Values estimated by a neural network for materials that may not exist (not first-principles results)

formula; space group; case; functional; E_vac − E_VBM [eV]
Hf2SbAs3O14; P21; (100) surface; ML-DFT (r2SCAN); 8.26